compound; space group; system; theory; E_surf [J m⁻²]
orthorhombic AuYSrSe3 (001); Cmcm, #63; -; ML-r²SCAN+rVV10; 0.7
tetragonal SnMg (201); P4/mmm, #123; -; ML-DFT (r2SCAN); 0.5
Ti3Mn3Ge2Si; P-62m; (10-10) surface; ML-DFT (r2SCAN); 2.1
triclinic V2TiO4 (012); P1, #1; -; ML-DFT (r2SCAN); 1.5
orthorhombic Be16Ni16Te31Se (211); Imm2, #44; -; ML-DFT (r2SCAN); 0.5
monoclinic RuErCa2O6 (11-1); P21/c, #14; -; ML-DFT (r2SCAN); 1.4
tetragonal Ru2YbP2 (001); I4/mmm, #139; -; ML-DFT (PBEsol); 1.3
orthorhombic Ba3SbAs3 (100); Pnma, #62; -; ML-r²SCAN+rVV10; 0.5
orthorhombic tin(IV) selenide (SnSe2); Fdd2, #43; (011) surface; ML-r²SCAN+rVV10; 0.3
monoclinic Hf6C3O2 (001); C2/m, #12; -; ML-DFT (r2SCAN); 1.8
cubic Co2Ta (100); Fd-3m, #227; -; ML-DFT (r2SCAN); 3.0
orthorhombic BNbO3 (100); Pnma, #62; -; ML-r²SCAN+U; 0.9
orthorhombic HoBa2O4 (111); Pbam, #55; -; ML-DFT (r2SCAN); 0.6
HfIrSiTe6; Pmn21; (120) surface; ML-r²SCAN+rVV10; 0.3
Fe2WO6; Aea2; (110) surface; ML-DFT (r2SCAN); 0.7
tetragonal Mn4BaO5 (120); I-4, #82; -; ML-r²SCAN+U; 0.9
cubic Tc2WMn (211); Fm-3m, #225; -; ML-DFT (PBEsol); 3.3
triclinic PuPb6O12 (10-1); P1, #1; -; ML-DFT (r2SCAN); 0.4
triclinic Ti3Fe2MgO10 (101); P-1, #2; -; ML-DFT (r2SCAN); 1.0
cubic NbInCaBaO6 (311); F-43m, #216; -; ML-DFT (r2SCAN); 1.2
tetragonal TiGdNaO4 (100); P4/nmm, #129; -; ML-DFT (r2SCAN); 1.0
tetragonal AlHf7C8 (102); P-4m2, #115; -; ML-DFT (LDA); 2.4
orthorhombic InHo3C3 (102); Pmma, #51; -; ML-DFT (r2SCAN); 1.3
SrRhN; P-62m; (11-21) surface; ML-DFT (r2SCAN); 0.9